formula	symmetry	functional	remark	result
UV11B24 (10-11)	R-3m	ML-r2SCAN	-	surface energy 3.18 J/m2
C15H13ClN4O2 (0 0 1)	P-1	ML-r2SCAN+rVV10	-	surface energy 0.12 J/m2
Sr2RhIrGa4 (1 0 2)	Amm2	ML-r2SCAN	-	surface energy 0.95 J/m2
NdMn6Si6	P6/mmm	ML-r2SCAN	-	shear modulus 114 GPa
SrCdO2	Cc	ML-r2SCAN	-	electronic permittivity by r2SCAN 4.15
non-crystalline aluminum silicon oxynitride (Si/(Al+Si) = 0.45, N/(N+O) = 0.05)	-	ML-r2SCAN+rVV10	a learned potential made the glass	Young's modulus 111 GPa
HfP2O6	P2_1	ML-HSE06	-	electronic permittivity 2.79
Ti5MgSi4 (1 0 0)	P4/m	ML-r2SCAN+rVV10	-	work function 3.94 eV